Estimates from a network trained on simulations (not first-principles results):

We ran ML-r2SCAN+rVV10 on C10H8Cl2O2S2Si [P-1, triclinic] and found that its VB1–VB2 splitting is 0.07 eV.
When TlScP2S6 [Fdd2] is calculated with ML-r²SCAN, the electron Fröhlich coupling constant is 4.
When In1 Mn1 S4 Zn1 [Imma, orthorhombic] is calculated with ML-r2SCAN+rVV10, the formation energy E_f calculated with spin–orbit coupling (SOC) is -0.8 eV/atom.
When Dy3CuSiS7 [P63] is calculated with ML-r2SCAN shifted to the HSE06 gap, the threshold energy for direct absorption of 10 per micrometer is 3.7 eV.
When F6 Ni1 O6 Sn3 Zn2 [Pmmm, orthorhombic] is calculated with ML-r²SCAN, the F_vib(298 K) is 31 meV atom⁻¹.
When KPb2Br5 [I4/mcm] is calculated with ML-r2SCAN+rVV10 and r2SCAN, the highest LO frequency of the IR-active modes is 157 cm-1.
When TbFeBC [P4/nmm] is calculated with ML-r²SCAN, the absorption cross section per unit volume of a small sphere in water from 400 to 700 nm is 17 μm²/μm³.
When Gd2 Mo1 O14 Te4 [P-1, triclinic] is calculated with ML-r²SCAN, the estimated E_g^dir (with SOC) is 3.5 eV.
When Cr6 O5 Pa3 Zn4 [P4/mmm, tetragonal] is calculated with ML-r²SCAN, the ρ × λ (best axis) is 22 ×10⁻¹⁶ Ω m².
When Co1 Ga1 La2 N1 [P4/mmm, tetragonal] is calculated with ML-r2SCAN+rVV10, the elastic constant C66 is 34 GPa.
We ran ML-r²SCAN on Cu1 Si2 [Pnma, orthorhombic] and found that its B/G ratio is 2.1.
When AgMnO4 [I41/a] is calculated with ML-r²SCAN, the maximum sphere-projected spin moment is 1.3 μB.